All results below come from a machine-learned surrogate that estimates what the named method would give; none is a calculation or measurement. Some random noise has been added.

Question: For Au(111)/BeO(11-20) with Cl at a dose of 2.0e14 cm^-2 between film and substrate (remark: not checked against measurements), what is the relaxed work of separation (cost per unit area of detaching the film, with the impurity on the more favourable face) in surrogate DFT (r2SCAN)? Answer: about 0.2 J/m2.
[surrogate hybrid DFT (HSE06)] The neutral complex binding energy for MoS2 monolayer containing an extra N atom on the monolayer and an extra Ag atom on the monolayer as nearest neighbours is 1.77 eV.
[surrogate DFT (r2SCAN)] The relaxed work of separation (cost per unit area of detaching the film, with the impurity on the more favourable face) for the Cu(111)-on-RuO2(110) interface carrying Si at 0.13 monolayer coverage (remark: not checked against measurements) is 1.6 J/m2.
In surrogate DFT (r2SCAN), the interfacial work of separation associated with the Ti(0001)/ScN(001) stack with H at a dose of 1.3e15 cm^-2 between the layers (remark: not checked against measurements) is 2.3 J/m2.
The surrogate r2SCAN+rVV10 prediction for the film-substrate work of separation (including relaxation, with the impurity remaining on the surface where it is more stable) of Ta(110) deposited over N at a dose of 8.7e14 cm^-2 on Ta2O5(100) (remark: this method failed a lab check: a work of adhesion's change between two substrates) is 2.0 J/m2.
